Formula	Functional	Remark	Work of separation W_sep [J m⁻²]
film of hexagonal NbSe₂(0001) on tetragonal ZnCN₂(100)	ML-r2SCAN+rVV10	this method failed a lab check	0.3
film of cubic ScNiSb(110) on tetragonal ZnSnAs₂(110)	ML-r2SCAN+rVV10	this method failed a lab check	1.9
film of tetragonal Si₃Ge(112) [diamond structure (110)] on defect chalcopyrite ZnAl₂Se₄(100)	ML-r2SCAN+rVV10	this method failed a lab check	1.0
film of cuprite Cu₂O(111) on 4H SiC(0001)A, fit 3	ML-r2SCAN+rVV10	this method failed a lab check	3.4
R-3 ZnPdF6(0001) on Imm2 Cu2GeTe3(010)	ML-r2SCAN+rVV10	this method failed a lab check	1.1
film of tetragonal BaCu₂O₂(001) on cubic Ge(111)	ML-r2SCAN+rVV10	this method failed a lab check	1.5
film of orthorhombic Rb₂P₃(001) on cubic CdTe(100), fit 2	ML-r2SCAN+rVV10	this method failed a lab check	0.4
film of hexagonal CdSe(10-10) on cubic NaCl(100)	ML-r2SCAN+rVV10	this method failed a lab check	0.2